Rough figures, taken from calculations and perturbed at random.

For reference, the approximate r2SCAN+rVV10 with HSE06 band edges hole barrier from the lower sheet into the upper for a bilayer with MoTeSe on top of WSeS (remark: this method failed a lab check: barrier for holes) is about 0.38 eV.
Here the hole barrier from the lower sheet into the upper for a bilayer with BN on top of PtTeSe (remark: this method failed a lab check: barrier for holes) is given by approximate r2SCAN+rVV10 with HSE06 band edges as 0.93 eV.
For a system consisting of a bilayer with SnSe2 on top of HfS3 (remark: this method failed a lab check: barrier for holes), the approximate r2SCAN+rVV10 with HSE06 band edges hole barrier from the lower sheet into the upper is about 0.2 eV.
Applied to a bilayer with YOBr on top of CF (remark: this method failed a lab check: barrier for holes), approximate r2SCAN+rVV10 with HSE06 band edges gives the hole barrier from the lower sheet into the upper as about -1.35 eV.
Question: For a bilayer with SnS2 on top of SbI3 (remark: this method failed a lab check: barrier for holes), what is the hole barrier from the lower sheet into the upper in approximate r2SCAN+rVV10 with HSE06 band edges? Answer: about 1.1 eV.
Approximate r2SCAN+rVV10 with HSE06 band edges hole barrier from the lower sheet into the upper for a bilayer with WS2 on top of WSe2 (remark: this method failed a lab check: barrier for holes): 0.89 eV.
The approximate r2SCAN+rVV10 with HSE06 band edges hole barrier from the lower sheet into the upper for MoSe2 on antimonene (remark: this method failed a lab check: barrier for holes) is about 0.5 eV.
Evaluating the hole barrier from the lower sheet into the upper for a bilayer with MoSi2N4 on top of MoSSe (remark: this method failed a lab check: barrier for holes) with approximate r2SCAN+rVV10 with HSE06 band edges gives about 0.00 eV.
This section concerns a bilayer with CaI2 on top of PtSe2 (remark: this method failed a lab check: barrier for holes), whose hole barrier from the lower sheet into the upper in approximate r2SCAN+rVV10 with HSE06 band edges is about 1.04 eV.
Going by approximate r2SCAN+rVV10 with HSE06 band edges, the hole barrier from the lower sheet into the upper for a bilayer with ZrS3 on top of SnS (remark: this method failed a lab check: barrier for holes) should be about 1.29 eV.
Evaluating the hole barrier from the lower sheet into the upper for SrFI on HfSe2 (remark: this method failed a lab check: barrier for holes) with approximate r2SCAN+rVV10 with HSE06 band edges gives about 1.05 eV.
Approximate r2SCAN+rVV10 with HSE06 band edges predicts the hole barrier from the lower sheet into the upper for a bilayer with antimonene on top of SnS2 (remark: unreliable, as it has next to no gap; this method failed a lab check: barrier for holes) to be about -2.5 eV.
For reference, the approximate r2SCAN+rVV10 with HSE06 band edges hole barrier from the lower sheet into the upper for a bilayer with Bi2Te2Se on top of HfNI (remark: this method failed a lab check: barrier for holes) is about 0.4 eV.
Based on approximate r2SCAN+rVV10 with HSE06 band edges, the hole barrier from the lower sheet into the upper for a bilayer with GeS on top of MgPSe3 (remark: this method failed a lab check: barrier for holes) is estimated at -1.40 eV.
The value we adopt for the approximate r2SCAN+rVV10 with HSE06 band edges hole barrier from the lower sheet into the upper of BiI3 on PbI2 (remark: this method failed a lab check: barrier for holes) is 0.13 eV.
The approximate r2SCAN+rVV10 with HSE06 band edges result for the hole barrier from the lower sheet into the upper of a bilayer with GeSe on top of WS2 (remark: this method failed a lab check: barrier for holes) is about -0.6 eV.
The approximate r2SCAN+rVV10 with HSE06 band edges prediction for the hole barrier from the lower sheet into the upper of a bilayer with WSTe on top of MoSeS (remark: unreliable, as it has next to no gap; this method failed a lab check: barrier for holes) is about -1.11 eV.
Applied to a bilayer with Bi2Se3 on top of antimonene (remark: unreliable, as it has next to no gap; this method failed a lab check: barrier for holes), approximate r2SCAN+rVV10 with HSE06 band edges gives the hole barrier from the lower sheet into the upper as 1.50 eV.
